Machine-learning estimates, not calculations

cubic LaB<sub>6</sub> (111)/monoclinic As<sub>2</sub>Te<sub>3</sub> (100) junction by ML-predicted r2SCAN+rVV10 (remark: this method failed a lab check: work of separation) => separation work 0.45 J/m2
P-6m2 TaN(11-20) on P21/c MoO2(010) by ML-predicted r2SCAN+rVV10 => separation work 2.62 J/m2
I4/mcm Hf2Ge(112) on Pm-3m HoHg(111) by ML-predicted r2SCAN+rVV10 => separation work 3.12 J/m2
Cr (110)/LaGaO<sub>3</sub> (010) (orthorhombic perovskite type) interface by ML-predicted r2SCAN+rVV10 (remark: this method failed a lab check: a work of adhesion's change between two substrates) => ideal work of separation (W<sub>sep</sub>) 2.99 J/m2
cubic ZrIr<sub>3</sub> (110)/cubic RhSi (110) junction by ML-predicted r2SCAN+rVV10 => separation work 4.61 J/m2
orthorhombic Fe<sub>3</sub>Al<sub>2</sub>Si<sub>4</sub> (010)/tetragonal Sn (110) junction by ML-predicted r2SCAN+rVV10 => separation work 2.06 J/m2
tetragonal TeO<sub>2</sub> (100)/orthorhombic BaGeO<sub>3</sub> (001) junction by ML-predicted r2SCAN+rVV10 => separation work 0.67 J/m2
Sn (100)/TaN-terminated Ta<sub>2</sub>N (10−11) (ε-Fe2N type) interface by ML-predicted r2SCAN+rVV10 (remark: this method has passed no lab check, and failed one on pairs that react) => ideal work of separation (W<sub>sep</sub>) 1.89 J/m2
rutile RuO<sub>2</sub> (100)/monoclinic Cu<sub>2</sub>SiSe<sub>3</sub> (010) junction by ML-predicted r2SCAN+rVV10 (remark: this method failed a lab check: work of separation) => separation work 1.3 J/m2
fcc Pb (111)/hexagonal LaGa<sub>2</sub> (0001) junction by ML-predicted r2SCAN+rVV10 => separation work 1.82 J/m2
hexagonal Hf<sub>5</sub>Si<sub>3</sub> (10-10)/cubic Fe<sub>4</sub>N (100) junction by ML-predicted r2SCAN+rVV10 => separation work 4.72 J/m2
Pm-3m NbRh3(110) on R-3m AgScO2(01-12) by ML-predicted r2SCAN+rVV10 (remark: this method failed a lab check: work of separation) => separation work 2.08 J/m2
hexagonal LaGa<sub>2</sub> (10-12)/half-Heusler NbFeSb (110) junction by ML-predicted r2SCAN+rVV10 (remark: this method failed a lab check: work of separation) => separation work 2.45 J/m2
hexagonal Zr (0001)/hexagonal perovskite Ba<sub>5</sub>Ta<sub>4</sub>O<sub>15</sub> (0001) junction by ML-predicted r2SCAN+rVV10 (remark: this method failed a lab check: work of separation) => separation work 2.01 J/m2
Pd(111) on HfO2(001) (baddeleyite structure) by ML-predicted r2SCAN+rVV10 (remark: this method failed a lab check: a work of adhesion's change between two substrates) => ideal work of separation (W<sub>sep</sub>) 1.35 J/m2
TaN (11-20) [P-62m]/L12 VIr<sub>3</sub> (110) junction by ML-predicted r2SCAN+rVV10 => separation work 3.25 J/m2